These calculated values have been blurred a little, so none is exact

Mg on Si's site next to Mg on Si's site in β-Si3N4 (P63/m) was studied in approximate HSE06 hybrid DFT, where its pair binding energy for Mg_Si²⁻ + Mg_Si⁻ ⇌ (Mg_Si-Mg_Si)³⁻ (positive means attraction) equals -0.48 eV.

Within approximate HSE06 hybrid DFT, Mg_Hf-Zr_Hf in o-hafnium oxide (No. 29) (remark: the host may rearrange around Mg_Hf(0)) is found to have a pair binding energy for neutral defects (positive means attraction) of 0.58 eV.

Si_Al-H_i in α-alumina was studied in approximate HSE06 hybrid DFT, where its pair binding energy for Si_Al⁺ + H_i⁺ ⇌ (Si_Al-H_i)²⁺ (positive means attraction) equals -0.02 eV.

Sn_Si-Sn_Si in diamond cubic silicon was studied in approximate HSE06 hybrid DFT, where its pair binding energy for Sn_Si⁰ + Sn_Si⁰ ⇌ (Sn_Si-Sn_Si)⁰ (positive means attraction) equals -0.33 eV.

Within approximate HSE06 hybrid DFT, B on Si's site next to Sn on Ge's site in zinc-blende SiGe (F-43m) (an ordered alloy) (remark: B_Si–Sn_Ge(-1) can rearrange into a lower defect; B_Si(-1) can rearrange into a lower defect; Sn_Ge(0) can rearrange into a lower defect) is found to have a pair binding energy for neutral defects (positive means attraction) of -0.12 eV.

O on P's site next to P on In's site in zinc-blende InP (F-43m) was studied in approximate HSE06 hybrid DFT, where its pair binding energy for O_P⁺ + P_In⁰ ⇌ (O_P-P_In)⁺ (positive means attraction) equals 1.62 eV.

Mg_Si-F_i in 4H-silicon carbide (No. 186) was studied in approximate HSE06 hybrid DFT, where its pair binding energy for Mg_Si⁰ + F_i⁺ ⇌ (Mg_Si-F_i)⁺ (positive means attraction) equals 2.09 eV.

W on Hf's site next to a vacancy of Zr in HfZrO4 (Pc) (an ordered alloy) was studied in approximate HSE06 hybrid DFT (remark: v_Zr can rearrange into a lower defect; a level of W_Hf–v_Zr may be missing), where its pair binding energy for W_Hf⁺ + V_Zr⁴⁻ ⇌ (W_Hf-V_Zr)³⁻ (positive means attraction) equals 1.14 eV.

Within approximate HSE06 hybrid DFT, Mg_Si-V_O in low quartz (silica) is found to have a pair binding energy for Mg_Si²⁻ + V_O⁰ ⇌ (Mg_Si-V_O)²⁻ (positive means attraction) of 0.75 eV.

Mg_Ga-Sn_Ga in β-gallium oxide (No. 12) was studied in approximate HSE06 hybrid DFT, where its pair binding energy for Fermi level at the host's own trapped hole's level (positive means attraction) equals 0.11 eV.

Hf_In-Mo_In in bixbyite indium oxide was studied in approximate HSE06 hybrid DFT, where its pair binding energy for Hf_In⁺ + Mo_In²⁺ ⇌ (Hf_In-Mo_In)³⁺ (positive means attraction) equals -0.9 eV.

Within approximate HSE06 hybrid DFT, N_Te-V_Zn in zincblende zinc telluride (remark: N_Te–v_Zn can rearrange into a lower defect) is found to have a pair binding energy for neutral defects (positive means attraction) of -0.13 eV.

Within approximate HSE06 hybrid DFT, C on O's site next to Mg on Zr's site in monoclinic ZrO2 (P21/c) (remark: the host may rearrange around C_O–Mg_Zr(+6); C_O–Mg_Zr(+6) may not be converged; C_O(+6) may not be converged) is found to have a pair binding energy for C_O⁶⁺ + Mg_Zr⁰ ⇌ (C_O-Mg_Zr)⁶⁺ (positive means attraction) of 1.31 eV.

V_Ga-V_O in IGZO (InGaZnO4) (No. 10) (alloy in an ordered configuration) was studied in approximate HSE06 hybrid DFT (remark: the host may rearrange around v_Ga–v_O(+2); a lower state of v_Ga–v_O(+2) may be missing; the host may rearrange around v_Ga(0); v_Ga can rearrange into a lower defect), where its pair binding energy for V_Ga⁰ + V_O²⁺ ⇌ (V_Ga-V_O)²⁺ (positive means attraction) equals 1.18 eV.

Within approximate HSE06 hybrid DFT, C_B-N_B in hexagonal boron nitride is found to have a pair binding energy for neutral defects (positive means attraction) of 0.62 eV.

Within approximate HSE06 hybrid DFT, Al on Ge's site next to interstitial H in alpha-quartz GeO2 (P3121) is found to have a pair binding energy for Fermi level at the host's own trapped hole's level (positive means attraction) of -0.02 eV.

Within approximate HSE06 hybrid DFT, Sb_Ge-Sb_Ge in alpha-germanium is found to have a pair binding energy for Sb_Ge⁺ + Sb_Ge⁺ ⇌ (Sb_Ge-Sb_Ge)²⁺ (positive means attraction) of -0.61 eV.

Na_Mg-V_O in rocksalt magnesium oxide was studied in approximate HSE06 hybrid DFT, where its pair binding energy for Na_Mg⁻ + V_O⁰ ⇌ (Na_Mg-V_O)⁻ (positive means attraction) equals -0.02 eV.

F_O-Zr_Sc in cubic scandium oxide (No. 206) was studied in approximate HSE06 hybrid DFT, where its pair binding energy for F_O⁺ + Zr_Sc⁰ ⇌ (F_O-Zr_Sc)⁺ (positive means attraction) equals 0.05 eV.

Within approximate HSE06 hybrid DFT, Al_Ti-Nb_Ti in rutile titanium dioxide (No. 136) (remark: sensitive to the host's soft mode) is found to have a pair binding energy for Fermi level at the host's own trapped electron's level (positive means attraction) of 0.23 eV.

B_Si-La_Hf in hafnium silicate (HfSiO4) (No. 141) was studied in approximate HSE06 hybrid DFT, where its pair binding energy for B_Si⁰ + La_Hf⁻ ⇌ (B_Si-La_Hf)⁻ (positive means attraction) equals 0.88 eV.

Within approximate HSE06 hybrid DFT, As_N-Li_Ga in wurtzite gallium nitride (remark: As_N–Li_Ga can rearrange into a lower defect) is found to have a pair binding energy for As_N⁰ + Li_Ga⁻ ⇌ (As_N-Li_Ga)⁻ (positive means attraction) of 1.02 eV.

Within approximate HSE06 hybrid DFT, As on C's site next to a vacancy of C in C (Fd-3m) is found to have a pair binding energy for As_C⁺ + V_C²⁻ ⇌ (As_C-V_C)⁻ (positive means attraction) of 10.4 eV.

N on O's site next to Zn on Sn's site in rutile SnO2 (P42/mnm) was studied in approximate HSE06 hybrid DFT (remark: N_O(+4) may not be converged; the host may rearrange around N_O(+4)), where its pair binding energy for N_O⁴⁺ + Zn_Sn⁻ ⇌ (N_O-Zn_Sn)³⁺ (positive means attraction) equals 5.79 eV.